Predictions of a model fitted to DFT for possibly hypothetical materials:

Formula & Space group & Method & Remark & Estimated band gap [eV] \\
\hline
Ti18Mn3In6Ge7 & Amm2 & ML-DFT-r2SCAN & - & 0.0 \\
Ba5Sr5Te2S8 & R-3m & ML-r²SCAN+rVV10 & - & 1.9 \\
Sr$_3$ScN$_3$ & Cmce, orthorhombic & ML-DFT-r2SCAN & - & 1.7 \\
DyHf$_4$N$_6$ & Cmcm, orthorhombic & ML-DFT-r2SCAN & 4f levels left out & 0.0 \\
Tl$_3$BiSb$_2$Te$_6$ & C2/m, monoclinic & ML-r²SCAN+rVV10 & - & 0.4 \\
BaCaAlF$_7$ & P2$_1$/c, monoclinic & ML-DFT-r2SCAN & - & 7.7 \\
SrAuSb & P6$_3$/mmc, hexagonal & ML-DFT-PBEsol & - & 0.0 \\
CrTe$_4$O$_{15}$ & P1, triclinic & ML-r²SCAN+rVV10 & - & 1.4 \\
In$_2$TiO$_3$ & Pm, monoclinic & ML-DFT-r2SCAN & - & 0.0 \\
Sr2RhIrO6 & C2/m & ML-DFT-r2SCAN & - & 0.0 \\
SrZnRh$_3$ & I4mm, tetragonal & ML-DFT-r2SCAN & - & 0.0 \\
Be$_2$HfO$_3$ & Immm, orthorhombic & ML-DFT-r2SCAN & - & 0.0 \\
ZrSc$_4$TiGe$_2$N$_2$ & Cmm2, orthorhombic & ML-DFT-r2SCAN & - & 0.0 \\
C$_{14}$H$_{10}$O$_2$As$_4$ & P$\bar{1}$, triclinic & ML-r²SCAN+rVV10 & - & 2.4 \\
In$_8$Ga$_4$C & Fd$\bar{3}$m, cubic & ML-DFT-r2SCAN & - & 0.0 \\
CaMgCo$_2$P$_2$ & P$\bar{3}$m1, trigonal & ML-r²SCAN+rVV10 & - & 0.0 \\
Gd$_3$Al$_5$O$_{12}$ & Pm, monoclinic & ML-DFT-r2SCAN & - & 4.7 \\
Zr$_2$Al$_3$GaRu$_3$Pt$_3$ & P4mm, tetragonal & ML-DFT-r2SCAN & - & 0.0 \\
Li$_2$Mg$_{30}$Zn$_8$O$_{39}$ & P$\bar{4}$m2, tetragonal & ML-DFT-r2SCAN & - & 3.3 \\
Ba4Sc2Al3Bi8Pt3 & I4/mmm & ML-DFT-r2SCAN & - & 0.0 \\
Re$_2$Co$_3$Al & Cmmm, orthorhombic & ML-DFT-r2SCAN & - & 0.0 \\
ordered Ga$_{0.5}$In$_{0.5}$Hf & P4mm, tetragonal & ML-DFT-r2SCAN & - & 0.0 \\
AgCdInSe$_3$ & C222$_1$, orthorhombic & ML-r²SCAN+rVV10 & - & 0.5 \\
Sc$_2$HfTa$_2$S & P4/nmm, tetragonal & ML-DFT-r2SCAN & - & 0.0 \\